A machine-learned model estimated all of the following values to approximate the stated functional; they are not calculations or measurements. Some random noise has been added.

For Re on Ge's site next to interstitial Al in zinc-blende SiGe (F-43m, an ordered alloy), ML-predicted HSE06 gives the binding energy Eb (positive if bound) for neutral defects as 2.3 eV.
For Ba_{Si}-In_{Si} in diamond cubic silicon, the binding energy (positive if they attract) (between neutral defects) expected from ML-predicted HSE06 is 0.9 eV.
We consider a single Si3V defect in α-germanium after capturing an interstitial Mo atom (remark: all defects neutral), for which the ML-predicted HSE06 interstitial-to-cluster binding energy is 3.9 eV.
ML-predicted HSE06 predicts the incremental interstitial binding energy for the defect in diamond-cubic Ge (Fd-3m) made by adding the C interstitial to a single Be3V defect (remark: all defects neutral) to be about 3.75 eV.
Note that the ML-predicted HSE06 total binding energy for a single AlTe2V defect in diamond-cubic Ge (remark: all defects neutral) is 5.3 eV.
We report the ML-predicted HSE06 cumulative binding energy for the Be3V complex in Ge (germanium) (remark: all defects neutral) as 2.0 eV.
Method: ML-predicted HSE06; property: total binding energy (neutral cluster relative to all its separate neutral parts, positive if bound); structure: the Ga2AlV complex in Ge; value: 1.15 eV.
[ML-predicted HSE06] The pair binding energy (neutral pair from neutral constituents, > 0 is attractive) for a Pd interstitial paired with a Zn interstitial in Ge (germanium) is about 0.68 eV.
At the ML-predicted HSE06 level, the binding energy (positive if they attract) (between neutral defects) for a substitutional antimony atom adjacent to a substitutional iron atom in germanium is 1.4 eV.
Within ML-predicted HSE06, the interstitial trapping energy (energy before capture minus energy after, neutral charge states throughout) for the NV complex in Ge after capturing Cl at an interstitial site comes to 2.96 eV.
The ML-predicted HSE06 number for the incremental binding energy (separate cluster and interstitial minus the combined complex, all neutral) of the defect in Ge (germanium) made by adding the Cr_i defect to the dopant-decorated vacancy GaV is about 3.25 eV.
For an interstitial zirconium atom complexed with scandium at the silicon position in zinc-blende Si0.5Ge0.5 (#216, an ordered alloy), the ML-predicted HSE06 E_bind (neutral pair from neutral constituents, energy cost of separating the pair) is 2.1 eV.
The short answer is that the ML-predicted HSE06 binding energy (neutral defects, > 0 is attractive) for a pair made of substitutional Ni and a C interstitial defect in Si-I is 2.5 eV.
ML-predicted HSE06 predicts the capture energy (drop in energy on adding one neutral interstitial to the neutral cluster) for the complex formed when one Ni atom in an interstitial position joins the Zn3V complex in diamond cubic silicon (Fd-3m, No. 227) to be 1.77 eV.
Property: vacancy-dopant cluster binding energy (amount by which the neutral cluster lies below all its isolated neutral parts); system: the vacancy-centred Al3SeV cluster in elemental silicon; ML-predicted HSE06 value: about 6.3 eV.
For the Au-Au pair (AuGe–AuGe) in diamond-cubic Ge, we find the ML-predicted HSE06 pairing energy for neutral defects (isolated defects minus complex) to be 0.62 eV.
